Surrogate-model predictions

Calculations on W substituting for Hf paired with an extra, interstitial Fe atom in ferroelectric orthorhombic HfO2 with ML-HSE06 yield a binding energy (positive if they attract) (W_Hf(0) + Fe_i(+1) → W_Hf–Fe_i(+1)) of 0.49 eV.